SrMn2Zn2CoF12 (P21) was studied in ML-r²SCAN+U (remark: without LO-TO splitting), where its highest zone-center phonon frequency equals 493 cm-1.

Ti₂GeO₆ (#12) was studied in ML-r²SCAN+rVV10 (remark: without LO-TO splitting), where its highest zone-center phonon frequency equals 799 cm-1.